Machine-learning estimates, not calculations

* Co-terminated CoSi(111)/Cu(111) interface: estimated r2SCAN+rVV10 (remark: this method has passed no lab check, and failed one on pairs that react) ideal work of separation (W_sep) 2.92 J/m²
* Fm-3m Ni(100) on Fm-3m KF(100): estimated r2SCAN+rVV10 (remark: this method failed a lab check: work of separation) separation work 0.37 J/m²
* tetragonal CdAs2(100) covered by hexagonal WS2(0001): estimated r2SCAN+rVV10 separation work 0.44 J/m²
* trigonal MgBe2N2(0001) covered by orthorhombic CaTi2O4(010): estimated r2SCAN+rVV10 (remark: this method failed a lab check: work of separation) separation work 1.68 J/m²
* cubic InP(111)B covered by hexagonal NdGa2(0001): estimated r2SCAN+rVV10 (remark: this method failed a lab check: work of separation) separation work 2.76 J/m²
* defect chalcopyrite ZnAl2Se4(001) covered by cubic SrN2O6(100): estimated r2SCAN+rVV10 separation work 0.43 J/m²
* orthorhombic InOF(101) covered by orthorhombic LaYO3(001): estimated r2SCAN+rVV10 separation work 2.03 J/m²
* R-3m KLaTe2(11-20) on I4/mmm Sr2ZnN2(001): estimated r2SCAN+rVV10 separation work 0.61 J/m²